Approximate values from a learned model for real and hypothetical materials (not simulated directly):

We ran ML-r2SCAN on La2Pd4AuV3 (P3, no. 143) and found that its predicted bandgap is 0.00 eV.
We ran ML-r²SCANh on Li16AlB15Se32 (I-4, no. 82) and found that its predicted bandgap is 3.41 eV.
We ran ML-r²SCAN+U on Ni6CrO8 (Immm) and found that its predicted bandgap is 0.13 eV.
When CsK6RbCd4Sn2Ge2 (Immm, no. 71) is calculated with ML-r2SCAN, the predicted bandgap is 0.19 eV.
When Sc6Se2N3 (C2/m, no. 12) is calculated with ML-r²SCAN+rVV10, the predicted bandgap is 0.00 eV.
We ran ML-r2SCAN on ScPtIn5 (P4/mmm, no. 123) and found that its predicted bandgap is 0.00 eV.
When Y3MgGa3 (C2/m, no. 12) is calculated with ML-r2SCAN, the predicted bandgap is 0.00 eV.
We ran ML-r2SCAN on K7SrAl8O15N (P-1, no. 2) and found that its predicted bandgap is 3.17 eV.